## melt-quenched amorphous HfO2-Al2O3-Ta2O5 (31.3 mol% Al2O3 and 4.8 mol% Ta2O5, balance HfO2)
ML-r2SCAN+rVV10 results
remark: a learned potential made the glass
mass density: 7.05 g/cc